Surrogate-model predictions

| Formula | Space group | Case | Functional | Remark | Result |
|---|---|---|---|---|---|
| wurtzite ZnO | - | interstitial cobalt beside silver replacing a zinc atom | ML-predicted HSE06 | shallow levels aren't counted | energy of the +2/+1 transition above the valence band top 0.81 eV |
| rhombohedral LaAlO3 | - | B on Al's site next to Ni on La's site | ML-HSE06 | shallow levels aren't counted | position of the +3/+2 level above the VBM 0.16 eV |
| 4H-SiC | - | H interstitial next to one Pd atom in place of a host C atom | surrogate HSE06 | shallow levels aren't counted | transition level above valence band (+2/+1) 0.37 eV |
| bulk 2H-WS2 | - | Ta at a W site beside F substituting for S | estimated HSE06 | shallow levels aren't counted | 0/-1 charge-state transition energy above the VBM 1.22 eV |
| monoclinic HfO2 | P21/c | Cd in place of one Hf atom next to N replacing an O atom | ML-HSE06 | shallow levels aren't counted | position of the +4/+3 level above the VBM 0.26 eV |
| beta-Ga2O3 | C2/m | As occupying one Ga site paired with the Si_O substitutional defect at nearest-neighbour distance | ML-predicted HSE06 | shallow levels aren't counted | transition level above valence band (+7/+6) 0.13 eV |
| diamond-cubic Ge | - | C at an interstitial site directly beside the Ge vacancy | ML-predicted HSE06 | shallow levels aren't counted | transition level above valence band (-1/-2) 0.52 eV |
| low quartz (SiO2) | - | 1NN complex of P on the Si sublattice with a single Be atom replacing Si | estimated HSE06 | shallow levels aren't counted | transition level above valence band (0/-1) 2.08 eV |
| β-Si3N4 | - | Ge on Si's site next to Sn on Si's site | estimated HSE06 | shallow levels aren't counted | 0/-2 charge-state transition energy above the VBM 4.2 eV |
| wurtzite GaN | P63mc | Ba_Ga-V_Ga pair | surrogate HSE06 | shallow levels aren't counted | transition level above valence band (0/-1) 1.75 eV |
| alpha-quartz GeO2 | P3121 | single Li atom replacing Ge in the first coordination shell of Hf substituting for Ge | ML-HSE06 | shallow levels aren't counted | transition level above valence band (+1/0) 1.37 eV |
| zinc-blende ZnSe | - | Mo on Zn's site next to S on Se's site | ML-predicted HSE06 | shallow levels aren't counted | transition level for 0/-1 relative to the VBM 2.36 eV |
| alpha-Al2O3 | R-3c | Ge atom occupying an Al site next to O replacing an Al atom | ML-HSE06 | shallow levels aren't counted | (-4/-5) level measured from the valence band maximum 7.46 eV |
| zinc-blende ZnS | - | sodium atom at an interstitial site beside a nitrogen atom at an interstitial site | estimated HSE06 | shallow levels aren't counted | thermodynamic charge transition level (+1/0) from the valence band 0.84 eV |
| silicon | - | complex of a missing Si atom and an extra, interstitial Cu atom | ML-HSE06 | shallow levels aren't counted | position of the +1/0 level above the VBM 0.23 eV |
| wurtzite AlN | - | nearest-neighbour configuration of B substituting for Al and Ga occupying one N site | surrogate HSE06 | shallow levels aren't counted | ε(+4/+2) above the valence band maximum 1.05 eV |
| bixbyite In2O3 | - | Nb_In-Sr_In complex | surrogate HSE06 | shallow levels aren't counted | energy of the +2/+1 transition above the valence band top 0.06 eV |
| bulk 2H-MoS2 | - | complex of one C atom in place of a host S atom and interstitial Co at nearest-neighbour separation | surrogate HSE06 | shallow levels aren't counted | energy of the +1/0 transition above the valence band top 0.23 eV |
| rock-salt MgO | - | substitutional Ga on the Mg site and the C_i defect on neighbouring sites | surrogate HSE06 | shallow levels aren't counted | location of ε(+2/+1) above the valence band edge 2.77 eV |
| ZrSiO4 | I41/amd | Mg replacing a Zr atom beside Ca substituting for Zr | ML-estimated HSE06 | shallow levels aren't counted | E(-2/-3) − E_VBM 1.81 eV |
| monoclinic ZrO2 | - | vacancy of O next to interstitial Mn | ML-HSE06 | shallow levels aren't counted | +2/+1 thermodynamic level (from VBM) 3.47 eV |
| zinc-blende GaAs | - | nearest-neighbor pair of niobium in place of one gallium atom and copper in place of one gallium atom | surrogate HSE06 | shallow levels aren't counted | position of the +1/0 level above the VBM 0.11 eV |
| InGaZnO4 | P2/m | Mg_Zn substitutional defect directly beside the Y_Ga substitutional defect, an ordered alloy | ML-estimated HSE06 | shallow levels aren't counted | ε(+1/0) referenced to the valence band edge 0.08 eV |
| HfZrO4 | Pc | La_Zr substitutional defect paired with a single As atom replacing O at nearest-neighbour distance, an ordered alloy | ML-HSE06 | shallow levels aren't counted | transition level above valence band (+6/+4) 1.25 eV |
| rutile SnO2 | - | nearest-neighbour configuration of a single Mg atom replacing Sn and the W_Sn substitutional defect | surrogate HSE06 | shallow levels aren't counted | thermodynamic +1/0 level above the valence band 0.47 eV |
| zinc-blende InP | - | Ta on In's site next to interstitial F | estimated HSE06 | shallow levels aren't counted | ε(+1/0) above the valence band maximum 1.25 eV |
| tetragonal SrTiO3 | - | single Cu atom replacing Ti next to Cl at a site normally held by O | estimated HSE06 | shallow levels aren't counted | energy of the +1/0 transition above the valence band top 0.55 eV |
| In0.5Ga0.5As, with In and Ga in alternate (001) planes (the real alloy is mostly random) | - | one Li atom in place of a host In atom immediately neighbouring the Zn_Ga substitutional defect | surrogate HSE06 | shallow levels aren't counted | 0/-1 charge-state transition energy above the VBM 0.12 eV |
| zinc-blende BN | - | V_N-Li_i complex | ML-estimated HSE06 | shallow levels aren't counted | -1/-2 ionization level above the VBM 5.63 eV |
| rutile (TiO2) | - | B substituting for Ti with Nb on the Ti sublattice as its nearest neighbour | estimated HSE06 | shallow levels aren't counted | location of ε(+1/0) above the valence band edge 0.49 eV |
| HfSiO4 | I41/amd | first-neighbour pair formed by substitutional Fe on the Hf site and a single B atom replacing Si | estimated HSE06 | shallow levels aren't counted | transition level above valence band (+1/0) 0.74 eV |
| bixbyite Y2O3 | - | Na substituting for Y next to Ta occupying one Y site | estimated HSE06 | shallow levels aren't counted | thermodynamic +1/0 level above the valence band 0.61 eV |